Ac₈TaP₇O₃₂ (No. 1), (1̄11)-oriented surface
functional: ML-r2SCAN meta-GGA
surface energy: 0.7 J/m2

Zr₃₀.₈Al₅.₄O₅₁.₆N₁₂.₁ glass
functional: ML-r2SCAN with HSE06's shift
remark: a learned potential made the glass; this method failed a lab check
predicted Tauc gap: 3.7 eV

TiIr on a CdZnTe₂(110) substrate
functional: ML-r2SCAN with HSE06 band edges
remark: this method failed a lab check
electron barrier: 0.4 eV

MgMn₃Br₈ (No. 166), (0001)-oriented surface, from the bulk band edges
functional: ML-r2SCAN+U
ionization energy: 6.9 eV

Pt2Te (C2/m)
functional: ML-r2SCAN meta-GGA
plasma frequency: 4.3 eV

calcium metaphosphate (No. 9), point defect C_{O}
functional: ML-HSE06 hybrid DFT
remark: further charges may be stable
transition level above valence band (+1/0): 3.5 eV

La(111) coating on Ta₂O₅(110) (B-type pentoxide type)
functional: ML-r2SCAN+rVV10 with HSE06 band edges
electron barrier: 0.6 eV

Ba3MgO4 (Pnma), temperature: 300
functional: ML-r2SCAN+rVV10
mean lattice thermal conductivity with one isotope of each element at 300 K by the Boltzmann equation in r2SCAN: 1.3 W/(m K)

Ba₃Si₂O₇ (No. 14), (010)-oriented surface
functional: ML-r2SCAN+rVV10
ionization energy: 4.1 eV

NaDyMgSe₃ (No. 14)
functional: ML-r2SCAN meta-GGA
remark: 4f levels left out
predicted band gap: 2.4 eV

a-Zr₀.₇₂Mg₀.₂₈O₁.₇₂
functional: ML-r2SCAN+rVV10
remark: a learned potential made the glass
Young's modulus: 138 GPa

vanadyl arsenate (No. 1), (011)-oriented surface
functional: ML-r2SCAN meta-GGA
surface energy: 0.4 J/m2

NbN(101̄0) (P6̄m2) grown on RbLuSe₂(101̄4) (R3̄m)
functional: ML-r2SCAN+rVV10
remark: this method failed a lab check
work of separation: 0.6 J/m²

indium monosulfide (No. 166)
functional: ML-r2SCAN meta-GGA
electronic permittivity by r2SCAN: 6.2

ScZrSn (No. 194)
functional: ML-r2SCAN meta-GGA
predicted band gap: 0.0 eV

Mg2HfS4 (Cmmm), (101) surface
functional: ML-RPBE
adsorption energy of H by RPBE: 1.0 eV

Pd₃Al₂Sb (No. 63), (110)-oriented surface
functional: ML-RPBE
surface energy: 0.8 J/m2

Ca₂MnSnO₆ (No. 166)
functional: ML-HSE06 hybrid DFT
electronic permittivity: 4.7

Nb₀.₇Ba₀.₃O₂.₀₅ in contact with 1L-WSe₂
functional: ML-r2SCAN with hybrid band edges
remark: a learned potential made the glass; this method failed a lab check
electron barrier: 0.8 eV

ordered CuNbSe₁.₅S₀.₅ (No. 11)
functional: ML-r2SCAN+rVV10
energy of formation: -0.8 eV/atom

KSbO₃/LaAl₀.₂₅Sc₀.₇₅O₃ interface grown on SrTiO₃(001)
functional: an ML model of a dielectric-dependent hybrid + spin-orbit coupling
remark: this method failed a lab check
electron barrier from the first layer into the second: 3.9 eV

Li₂Ba₂NpS₅ (No. 12), point defect S_{Np}
functional: ML-HSE06 hybrid DFT
remark: further charges may be stable
transition level above valence band (+1/0): 0.7 eV

P21/m HfTe3(001) on P-3m1 Tm2O2S(0001)
functional: ML-r2SCAN+rVV10 with HSE06 band edges
remark: this method failed a lab check; 4f levels left out
electron barrier: 3.4 eV

ScCo on a Ga₂AsP(001) substrate
functional: ML-r2SCAN meta-GGA
interface energy: -0.2 J/m²